Estimated by a model fitted to DFT

One Y atom in place of a host Zr atom paired with Sc substituting for Zr at nearest-neighbour distance in Hf0.5Zr0.5O2 in hafnia's polar orthorhombic form, with Hf and Zr in alternate (001) planes was studied in ML-HSE06, where its pair binding energy (Sc_Zr(+1) + Y_Zr(+1) → Sc_Zr–Y_Zr(+2)) equals 0.93 eV.